Surrogate-model predictions

estimated HSE06 run on α-Ge, nitrogen-nitrogen pair (N_i–N_i) finished: binding energy E_b for neutral defects (positive means attraction) = 2.8 eV
ML-HSE06 run on α-Al2O3, calcium-silicon pair (Ca_Al–Si_O) finished: binding energy E_b for Ca_Al^-1 + Si_O^+4 ⇌ (Ca_Al-Si_O)^+3 (positive means attraction) = 3.3 eV
surrogate HSE06 run on wurtzite GaN (space group P63mc), S on N's site next to a vacancy of N finished: binding energy E_b for S_N^+1 + V_N^0 ⇌ (S_N-V_N)^+1 (positive means attraction) = 0.42 eV
ML-HSE06 run on diamond cubic Si (space group Fd-3m), interstitial Cl next to interstitial Cu finished: binding energy E_b for Cl_i^0 + Cu_i^0 ⇌ (Cl_i-Cu_i)^0 (positive means attraction) = 0.88 eV
ML-estimated HSE06 run on low quartz (SiO2), gallium-tin pair (Ga_Si–Sn_Si) finished: binding energy E_b for Ga_Si^+1 + Sn_Si^0 ⇌ (Ga_Si-Sn_Si)^+1 (positive means attraction) = 0.17 eV
ML-HSE06 run on HfZrO4 (space group Pc), magnesium-vacancy pair (Mg_Zr–V_Zr), long-range-ordered alloy finished: binding energy E_b for Mg_Zr^-2 + V_Zr^0 ⇌ (Mg_Zr-V_Zr)^-2 (positive means attraction) = 0.79 eV
ML-estimated HSE06 run on A-type La2O3, carbon-tin pair (C_La–Sn_La) finished: binding energy E_b for C_La^+1 + Sn_La^-1 ⇌ (C_La-Sn_La)^0 (positive means attraction) = 1.04 eV
ML-HSE06 run on monoclinic HfO2 (space group P2_1/c), tantalum-manganese pair (Ta_Hf–Mn_i) finished: binding energy E_b for Ta_Hf^-1 + Mn_i^-1 ⇌ (Ta_Hf-Mn_i)^-2 (positive means attraction) = 0.33 eV